Surrogate-model predictions for possibly hypothetical materials (not calculations).

| formula | space group | system | functional | surface energy [J/m2] |
|---|---|---|---|---|
| C7H11N3O4(110) surface | P21, #4 | - | ML-r²SCAN | 0.13 |
| NaLaPrSbO6 | Pc | (100) surface | ML-r²SCAN | 1.13 |
| Ba2RhCu | P63/mmc | (0001) surface | ML-r²SCAN+rVV10 | 0.26 |
| Ba8AuO2(20-3) surface | C2/m, #12 | - | ML-r²SCAN+rVV10 | 0.30 |
| MnAl2(331) surface | Fd-3m, #227 | - | ML-GGA-PBEsol | 1.80 |
| La3AuNa(100) surface | Pnma, #62 | - | ML-r²SCAN | 0.68 |
| Cu2Pd(310) surface | Cmcm, #63 | - | ML-r²SCAN | 1.62 |
| Gd3Ni2B2N3(001) surface | I4/mmm, #139 | - | ML-r²SCAN | 1.17 |
| Pt2OSn(110) surface | P422, #89 | - | ML-r²SCAN | 0.73 |
| Bi2ZnTiO6 (bismuth zinc titanate) | Cm, #8 | (101) facet | ML-r²SCAN | 0.78 |
| Hf2NbAgIr3Se(02-21) surface | R-3m, #166 | - | ML-r²SCAN | 1.31 |
| Y8Cd4Ni3Ir2(1-10) surface | P1, #1 | - | ML-r²SCAN | 1.12 |